Estimates, from a fitted model

ML-estimated coefficient of thermal conductivity [W/mK]
TmCoSb = 2.4
nickel fluosilicate = 4.7
Cu0.55Ag0.36Li0.04InTe2 = 1.4
NaGd0.5Lu0.5F4 = 3.2
ZrAs2C3NO6F = 2.4